Machine-learning estimates for known or invented materials:

Formula & Space group & Case & Method & Heat-capacity-weighted anharmonic linewidth (% of frequency) \\
\hline
CoTiF$_{6}$ & R-3, #148 & 300 K & ML-r2SCAN+U & 3.46 \\
Ba$_{2}$Ge$_{7}$O$_{16}$ & P-4b2, #117 & 300 K & ML-r2SCAN & 1.61 \\
BeIn$_{2}$GeAs$_{4}$ & I-42m, #121 & 300 K & ML-r2SCAN+rVV10 & 0.49 \\
terbium scandate (TbScO$_{3}$) & P6$_{3}$cm, #185 & 300 K & ML-r2SCAN & 1.99 \\
aluminate sodalite Sr$_{4}$Al$_{6}$O$_{12}$Se & - & 300 K & ML-r2SCAN & 4.23 \\
La$_{2}$ScInO$_{6}$ & P2$_{1}$/c, #14 & 300 K & ML-r2SCAN & 2.92 \\
LiAg6BiTe2S6 & I-42m & at 300 K & ML-r2SCAN & 7.83 \\
Sr$_{2}$Ca$_{2}$SeS$_{3}$ & I-42d, #122 & 300 K & ML-r2SCAN+rVV10 & 1.39 \\
CdZn$_{4}$Se$_{4}$S & Imm2, #44 & 300 K & ML-r2SCAN & 1.34 \\
Tb$_{2}$NiGe$_{4}$O$_{12}$ & P-1, #2 & 300 K & ML-r2SCAN & 1.86 \\
Li₂ThF₆ & Immm & calculated at 300 K & ML-r2SCAN & 4.92 \\
Rb$_{2}$Tl$_{4}$W$_{3}$O$_{12}$ & I-4, #82 & 300 K & ML-r2SCAN & 7.90 \\
LiUO$_{2}$(InO$_{3}$) & P2$_{1}$/c, #14 & 300 K & ML-r2SCAN & 3.11 \\
MgMnO$_{2}$ & I-42d, #122 & 300 K & ML-r2SCAN+U & 0.82 \\
FeTiAsO6 & P-31c & at 300 K & ML-r2SCAN & 2.10 \\
Cd$_{6}$Fe$_{2}$SnSe$_{8}$ & P-4m2, #115 & 300 K & ML-r2SCAN & 2.68 \\
AgInCr4Se8 & F-43m & at 300 K & ML-r2SCAN & 0.92 \\
PbGaBrO$_{6}$ & P312, #149 & 300 K & ML-r2SCAN & 2.27 \\
RbNb$_{2}$AgPIrS$_{12}$ & P-1, #2 & 300 K & ML-r2SCAN & 3.60 \\
CoSc$_{2}$O$_{4}$ & Fd-3m, #227 & 300 K & ML-r2SCAN+U & 1.42 \\
Cs2LuYSi2S8 & P1 & at 300 K & ML-r2SCAN & 2.65 \\
Ca$_{7}$Mg$_{3}$Se$_{13}$ & Pbcm, #57 & 300 K & ML-r2SCAN & 2.76 \\
EuCdGaSnAsS3 & R3m & at 300 K & ML-r2SCAN & 2.53 \\
rubidium pertechnetate (RbTcO$_{4}$) & I4$_{1}$/a, #88 & 300 K & ML-r2SCAN & 6.49 \\
NiSnF6 & R-3 & at 300 K & ML-r2SCAN+U & 2.31 \\
SrAlF5 & P21/c & at 300 K & ML-r2SCAN & 3.83 \\
Cu2SiTeS2 & Imm2 & at 300 K & ML-r2SCAN & 3.06 \\
K$_{4}$ZrO$_{4}$ & P4$_{2}$/nmc, #137 & 300 K & ML-r2SCAN+rVV10 & 5.23 \\
AsVF$_{6}$ & P-1, #2 & 300 K & ML-r2SCAN & 5.67 \\
neodymium pyrosilicate (Nd$_{2}$Si$_{2}$O$_{7}$) & Fd-3m, #227 & 300 K & ML-r2SCAN & 2.86 \\
cadmium orthogermanate (Cd$_{2}$GeO$_{4}$) & P3, #143 & 300 K & ML-r2SCAN & 3.73 \\
Lu6Be3Cd3Si3As14 & I41/a & at 300 K & ML-r2SCAN+rVV10 & 1.86 \\